Estimates, from a fitted model

# ML-estimated modulus of compression [GPa]; ML-estimated volume per atom [Å³/atom]
SmS0.6Sb0.4 64 26.2
Cr3HgGeSb2P3 79 18.85
CeCo4Sb12 92 22.4
sodium cobalt barium oxide Na0.71Co0.95Ba0.05O2 87 11.35
Ba2Cu3NiO8Zn2 85 13.74